Machine-learning estimates, not calculations

film of Nb3Se4(10-10) on Si(111) by estimated r2SCAN+rVV10 (remark: this method failed a lab check: work of separation) => work of separation 1.8 J/m2
Fm-3m HoAs(100) on Im-3m Ir3Ge7(100) by estimated r2SCAN+rVV10 => work of separation 1.52 J/m2